ML-DD-RSH-CAM predicts that the point defect Hg_Te in Co₆Hg₁₂Te₂₃Zn₅ [No. 1] (remark: further charges may be stable) has an E(0/-1) - E_VBM of 0.94 eV.

ML-r²SCAN+rVV10 with HSE06 band edges gives RuAl(110) deposited on Si-ended X1 oxyorthosilicate-structured La₂SiO₅(010) an electron barrier height of 2.21 eV.

ML-r²SCAN+rVV10 gives the (1 1 0) surface of Cl₆K₂Pt [No. 225] (from the bulk band edges) a valence band maximum below the vacuum level of 7.47 eV.

ML-DFT-r2SCAN predicts that H₉Li₅Pt₂ [No. 140] (remark: without LO-TO splitting) has a top zone-centre optical mode of 2119 cm-1.

ML-DFT-r2SCAN gives GeN₆O₂₂Sr₃Ti [No. 14] a directionally averaged lattice thermal conductivity κ_l at 300 K for a monoisotopic composition (Peierls–Boltzmann equation, r2SCAN) of 0.89 W/(m·K).

ML-DFT-r2SCAN predicts that the (1 2 2̄) surface of As₂₄GaInMg₁₅P₈Si₁₅ [No. 1] has a surface energy of 0.77 J m⁻².

ML-DFT-r2SCAN predicts that the (4 0 1) surface of InSc₂ [No. 12] has a workfunction of 3.72 eV.

ML-DFT-r2SCAN predicts that AuCl₉Cs₅Mg₂Rb [No. 160] has a rigidity modulus of 5.7 GPa.